Machine-learning estimates for materials that may not exist (not simulated directly):

[ML-DFT (r2SCAN)] rhombohedral Pb3(AsO4)2 (No. 166): m_e* = 0.57 m₀